{"formula": "HgCdS (43.75% Hg)/InAlAs (37.5% In) heterostructure on a (001) GaSb substrate", "xc": "ML-HSE06 + SOC", "remark": "this method failed a lab check", "valence-band edge of Hg0.4375Cd0.5625S above that of In0.375Al0.625As [eV]": -0.67}
{"formula": "AlAsSb (31.25% Sb)/InP heterostructure on a (001) GaSb substrate", "xc": "ML-HSE06 + SOC", "remark": "this method failed a lab check", "valence-band edge of AlAs0.6875Sb0.3125 above that of InP [eV]": 0.27}